Predictions of a model fitted to DFT for materials that may not exist (not simulated directly)

ML-HSE06 with spin–orbit coupling run on junction between Mg0.375Cd0.1875Zn0.4375O and MgZnO (Mg fraction 0.3125), coherently strained to (10−10)-oriented In0.1875Ga0.8125N (remark: this method failed a lab check) finished: electron barrier from the first layer into the second = 0.3 eV
ML-r²SCAN+rVV10 with HSE06 band edges run on film of rhombohedral Bi (01-12) on cubic HoNiSb (110) (remark: this method failed a lab check; 4f levels left out) finished: electron barrier = 0.2 eV
ML-r²SCAN+rVV10 run on monolayer PtTe2 on V(110) finished: unrelaxed work of separation = 2.2 J/m²
ML-r²SCAN with HSE06 band edges run on NiAs on a 3C-SiC (110) substrate (remark: this method failed a lab check) finished: electron barrier = 0.6 eV
ML-r²SCAN run on Ir2La3Y2 [C2/m, no. 12] finished: predicted band gap = 0.0 eV
ML-r²SCAN run on (130) GaGeLaZn2 surface [Imm2, no. 44] finished: surface energy = 0.9 J/m2
ML-r²SCAN run on B6Bi2Ca6O33Sb6Si3 [C2221, no. 20] finished: electron effective mass = 1.1 m_e
ML-r²SCAN with HSE06 band edges run on CFe4O4 [Cmc21, no. 36], C_i center, defect formation energy minimized over growth conditions (remark: further charges may be stable) finished: formation energy with Fermi level in mid gap = 3.0 eV
ML-r²SCAN run on Sc7Al2WN11 [R3m] finished: electronic permittivity = 8
ML-r²SCAN+rVV10 with HSE06 band edges run on 1L MoTe2/HfTe2 interface (remark: this method failed a lab check) finished: electron barrier = 1.1 eV
ML-r²SCAN+rVV10 run on 1L PtS2/Cu (100) interface finished: unrelaxed work of separation = 1.4 J/m²
ML-r²SCAN run on Th2ScO5 [I4/m], neutral O vacancy, O-rich finished: formation energy = 6.9 eV
ML-r²SCAN with HSE06 band edges run on Rh2P on a diamond (111) substrate (remark: this method failed a lab check) finished: electron barrier = 4.3 eV
ML-r²SCAN with HSE06's shift run on amorphous Hf₀.₆La₀.₃₁Ti₀.₀₉O₁.₈₄₅ (remark: a learned potential made the glass; this method failed a lab check) finished: predicted Tauc gap = 4.6 eV
ML-r²SCAN run on Zr3Mg2LuN [Fd-3m] finished: formation energy = -0.6 eV/atom
ML-r²SCAN+rVV10 run on Cu10Ge5P4Se5Te6 [P-3m1, no. 164] finished: plasma frequency = 2.2 eV
ML-r²SCAN+rVV10 with HSE06 band edges run on HgBe7Te8 [F-43m], Be on Hg's site, in the growth that favours it most (remark: further charges may be stable) finished: formation energy with Fermi level in mid gap = -0.2 eV
ML-HSE run on AlMo2O8V [Cmmm, no. 65] finished: electronic permittivity = 6.4
ML-r²SCAN on a learned potential's paths run on LiBaGdS3 [Cmcm], Li migration by the vacancy mechanism, charge: 2, path: the easiest finished: migration barrier = 1.2 eV
ML-r²SCAN run on Ir2MgRh [I-4m2, no. 119] finished: shear modulus = 123 GPa
ML-r²SCAN+rVV10 run on Hf8In2Nb2S16Se5 [I-42m, no. 121] finished: shear modulus = 21 GPa
ML-r²SCAN run on (-111) Fe9MgMn3 surface [P1, no. 1] finished: adsorption energy of CH3 by r2SCAN = 0.0 eV
ML-HSE run on CoO6Sr2Ti [P4/mmm, no. 123] finished: predicted band gap = 0.0 eV
ML-r²SCAN+rVV10 with HSE06 band edges run on film of tetragonal NbRu (111) on cubic InAs (110) (remark: this method failed a lab check) finished: electron barrier = -0.4 eV
ML-r²SCAN run on (001) Ca4CuPd3 surface [Pmm2, no. 25] finished: work function = 2.6 eV
ML-HSE06 with spin–orbit coupling run on junction between AlAs and InGaP (In fraction 0.375), coherently strained to (110)-oriented GaP (remark: this method failed a lab check) finished: hole barrier from the first layer into the second = 0.0 eV
ML-r²SCAN run on SnSr on top of a-Al2O3 (remark: a learned potential made the glass; this method failed a lab check) finished: effective work function = 3.3 eV
ML-r²SCAN run on NaPdSe3Tb [C2/m, no. 12] finished: electronic permittivity = 8
ML-r²SCAN with HSE06 band edges run on O2Sn [P42/mnm, no. 136], S_O center, defect formation energy minimized over growth conditions (remark: further charges may be stable) finished: formation energy with Fermi level in mid gap = 2.4 eV
ML-r²SCAN+rVV10 run on Mg (0001) bonded to Zr-terminated aluminium diboride-structured ZrB2 (0001) (remark: this method failed a lab check) finished: work of separation = 2.5 J/m²
ML-r²SCAN+rVV10 run on (10-14) Ba2Li2Se3 surface [R-3m, no. 166] finished: surface energy = 0.4 J/m2
ML-HSE run on a-Si21.3Mg15.1Al2.3O61.2 (remark: a learned potential made the glass) finished: predicted gap with tail states = 5.4 eV